amorphous SiO2/HfO2 with an oxide layer of 75% B and 25% Ag by ML-r²SCAN (remark: a learned potential made the glass; this method failed a lab check; the HfO2 is largely crystalline) → threshold shift -0.624 V
amorphous SiO2/HfO2 with a mixed-oxide dipole layer (50% Nd, 50% Yb, 3.6×10¹⁴ cations/cm²) by ML-r²SCAN (remark: a learned potential made the glass; this method failed a lab check; the HfO2 is largely crystalline) → threshold shift -0.430 V
a-SiO2/(Cs,Tl)Ox/a-HfO2 (Cs:Tl = 75:25 in the interlayer) by ML-r²SCAN (remark: a learned potential made the glass; this method failed a lab check; the HfO2 is largely crystalline) → threshold shift -2.006 V
a-SiO2/(Ba,Pa)Ox/a-HfO2 (Ba:Pa = 50:50 in the interlayer) by ML-r²SCAN (remark: a learned potential made the glass; this method failed a lab check; the HfO2 is largely crystalline) → threshold shift -0.688 V
a-SiO2/(Y,Na)Ox/a-HfO2 (Y:Na = 75:25 in the interlayer) by ML-r²SCAN (remark: a learned potential made the glass; this method failed a lab check; the HfO2 is largely crystalline) → threshold shift -0.820 V
a-SiO2/(Ce,Yb)Ox/a-HfO2 (Ce:Yb = 75:25 in the interlayer) by ML-r²SCAN (remark: a learned potential made the glass; this method failed a lab check; the HfO2 is largely crystalline) → threshold shift -0.405 V
a-SiO2/(Sc,Hg)Ox/a-HfO2 (Sc:Hg = 75:25 in the interlayer) by ML-r²SCAN (remark: a learned potential made the glass; this method failed a lab check; the HfO2 is largely crystalline) → threshold shift -0.488 V
a-SiO2/(W,Nb)Ox/a-HfO2 (W:Nb = 75:25 in the interlayer) by ML-r²SCAN (remark: a learned potential made the glass; this method failed a lab check; the HfO2 is largely crystalline) → threshold shift -0.204 V
amorphous SiO2/HfO2 with an oxide layer of 75% Ti and 25% Sn by ML-r²SCAN (remark: a learned potential made the glass; this method failed a lab check; the HfO2 is largely crystalline) → threshold shift -0.130 V
amorphous SiO2/HfO2 with a mixed-oxide dipole layer (50% B, 50% Sc, 10.9×10¹⁴ cations/cm²) by ML-r²SCAN (remark: a learned potential made the glass; this method failed a lab check; the HfO2 is largely crystalline) → threshold shift -0.173 V
a-SiO2/(In,Lu)Ox/a-HfO2 (In:Lu = 50:50 in the interlayer) by ML-r²SCAN (remark: a learned potential made the glass; this method failed a lab check; the HfO2 is largely crystalline) → threshold shift -0.171 V
a-SiO2/(Sr,Gd)Ox/a-HfO2 (Sr:Gd = 75:25 in the interlayer) by ML-r²SCAN (remark: a learned potential made the glass; this method failed a lab check; the HfO2 is largely crystalline) → threshold shift -1.007 V
a-SiO2/(Ti,La)Ox/a-HfO2 (Ti:La = 50:50 in the interlayer) by ML-r²SCAN (remark: a learned potential made the glass; this method failed a lab check; the HfO2 is largely crystalline) → threshold shift -0.350 V
a-SiO2/(Ac,P)Ox/a-HfO2 (Ac:P = 50:50 in the interlayer) by ML-r²SCAN (remark: a learned potential made the glass; this method failed a lab check; the HfO2 is largely crystalline) → threshold shift -0.501 V
a-SiO2/(Rb,Sr)Ox/a-HfO2 (Rb:Sr = 50:50 in the interlayer) by ML-r²SCAN (remark: a learned potential made the glass; this method failed a lab check; the HfO2 is largely crystalline) → threshold shift -1.766 V
amorphous SiO2/HfO2 with an oxide layer of 75% Nb and 25% V by ML-r²SCAN (remark: a learned potential made the glass; this method failed a lab check; the HfO2 is largely crystalline) → threshold shift -0.276 V
amorphous SiO2/HfO2 with an oxide layer of 75% Dy and 25% In by ML-r²SCAN (remark: a learned potential made the glass; this method failed a lab check; the HfO2 is largely crystalline) → threshold shift -0.316 V
a-SiO2/(Eu,Ce)Ox/a-HfO2 (Eu:Ce = 75:25 in the interlayer) by ML-r²SCAN (remark: a learned potential made the glass; this method failed a lab check; the HfO2 is largely crystalline) → threshold shift -0.434 V
amorphous SiO2/HfO2 with an oxide layer of 75% B and 25% V by ML-r²SCAN (remark: a learned potential made the glass; this method failed a lab check; the HfO2 is largely crystalline) → threshold shift -0.163 V
a-SiO2/(B,Po)Ox/a-HfO2 (B:Po = 75:25 in the interlayer) by ML-r²SCAN (remark: a learned potential made the glass; this method failed a lab check; the HfO2 is largely crystalline) → threshold shift -0.756 V
a-SiO2/(Bi,Ca)Ox/a-HfO2 (Bi:Ca = 50:50 in the interlayer) by ML-r²SCAN (remark: a learned potential made the glass; this method failed a lab check; the HfO2 is largely crystalline) → threshold shift -0.878 V
a-SiO2/(Dy,Ta)Ox/a-HfO2 (Dy:Ta = 50:50 in the interlayer) by ML-r²SCAN (remark: a learned potential made the glass; this method failed a lab check; the HfO2 is largely crystalline) → threshold shift -0.175 V
a-SiO2/(Po,Eu)Ox/a-HfO2 (Po:Eu = 75:25 in the interlayer) by ML-r²SCAN (remark: a learned potential made the glass; this method failed a lab check; the HfO2 is largely crystalline) → threshold shift -0.819 V
a-SiO2/(Mo,Tm)Ox/a-HfO2 (Mo:Tm = 50:50 in the interlayer) by ML-r²SCAN (remark: a learned potential made the glass; this method failed a lab check; the HfO2 is largely crystalline) → threshold shift -0.130 V
a-SiO2/(Ge,Li)Ox/a-HfO2 (Ge:Li = 75:25 in the interlayer) by ML-r²SCAN (remark: a learned potential made the glass; this method failed a lab check; the HfO2 is largely crystalline) → threshold shift -0.387 V
a-SiO2/(Tm,Nb)Ox/a-HfO2 (Tm:Nb = 50:50 in the interlayer) by ML-r²SCAN (remark: a learned potential made the glass; this method failed a lab check; the HfO2 is largely crystalline) → threshold shift -0.081 V
a-SiO2/(B,Sr)Ox/a-HfO2 (B:Sr = 50:50 in the interlayer) by ML-r²SCAN (remark: a learned potential made the glass; this method failed a lab check; the HfO2 is largely crystalline) → threshold shift -0.783 V
amorphous SiO2/HfO2 with an oxide layer of 75% W and 25% Te by ML-r²SCAN (remark: a learned potential made the glass; this method failed a lab check; the HfO2 is largely crystalline) → threshold shift -0.541 V
amorphous SiO2/HfO2 with an oxide layer of 50% Sr and 50% Zr by ML-r²SCAN (remark: a learned potential made the glass; this method failed a lab check; the HfO2 is largely crystalline) → threshold shift -0.695 V
amorphous SiO2/HfO2 with an oxide layer of 75% Sc and 25% Rb by ML-r²SCAN (remark: a learned potential made the glass; this method failed a lab check; the HfO2 is largely crystalline) → threshold shift -0.677 V
a-SiO2/(Li,Zr)Ox/a-HfO2 (Li:Zr = 75:25 in the interlayer) by ML-r²SCAN (remark: a learned potential made the glass; this method failed a lab check; the HfO2 is largely crystalline) → threshold shift -0.739 V
a-SiO2/(Pm,Pb)Ox/a-HfO2 (Pm:Pb = 75:25 in the interlayer) by ML-r²SCAN (remark: a learned potential made the glass; this method failed a lab check; the HfO2 is largely crystalline) → threshold shift -0.669 V